# Neural-network predictions (not calculations)

| Formula | Symmetry | System | Theory | Remark | Result |
|---|---|---|---|---|---|
| Ca₃HgO₆Ru | #15 | - | ML-r2SCAN+U | - | formation energy per atom -2.21 eV/atom |
| La2Al3 | C2/m | (11-2) surface | ML-DFT-PBEsol | - | work function φ 3.40 eV |
| Nb2Ir4Zn3 | P3m1 | - | ML-DFT-r2SCAN | - | bare plasma frequency ωpl 3.88 eV |
| amorphous Sb18Te7Se75 | - | - | ML-r2SCAN+rVV10 | a learned potential made the glass | tensile modulus 16.3 GPa |
| Sr3Nb4O12 | Im-3 | neutral O vacancy, O-rich | ML-DFT-r2SCAN | - | formation energy 6.58 eV |
| YPt₃(111) (Pm-3m)/ZnAl₂Te₄(100) (I-4) | - | - | ML-r2SCAN+rVV10 with HSE06 band edges | this method failed a lab check | electron Schottky barrier 1.50 eV |
| MgV3Rh4 | Pmmm | Rh migration by the vacancy mechanism, path: the easiest | ML-r2SCAN on a learned potential's paths | - | diffusion energy barrier 1.56 eV |
| amorphous 61Nb₂O₅-39Ga₂O₃ (mol%) | - | - | ML-r2SCAN+rVV10 | a learned potential made the glass | mass density (ρ) 4.44 g/cc |